Rough figures, taken from calculations and perturbed at random

At the approximate HSE06 level, the vacancy-titanium pair (Vac_O–Ti_Hf) in polar orthorhombic hafnium oxide in Pca21 shows an E_CBM - E(+/-) of 1.9 eV.